{"compound": "Cs3GdCl6", "space_group": "C2/c", "system": "(100) surface, from the bulk band edges", "method": "ML-r2SCAN+U+rVV10", "valence band maximum below the vacuum level [eV]": 6.3}
{"compound": "Al4(P2O6)3", "space_group": "C2", "system": "(021) surface, from the bulk band edges", "method": "ML-r2SCAN+rVV10", "valence band maximum below the vacuum level [eV]": 7.9}
{"compound": "(10-11)-oriented rosiaite-type MnSb2O6 surface", "system": "from the bulk band edges", "method": "ML-r2SCAN", "valence band maximum below the vacuum level [eV]": 7.2}
{"compound": "Li2BaSn2Te4", "space_group": "R-3m", "system": "(0001) surface, from the bulk band edges", "method": "ML-HSE06", "valence band maximum below the vacuum level [eV]": 4.2}